Surrogate-model predictions

crystal; method; work per unit area to separate the interface into two free surfaces [J/m^2]
cubic Co2MnSi(110) deposited on fcc Au(110); ML-estimated r2SCAN+rVV10; 3.03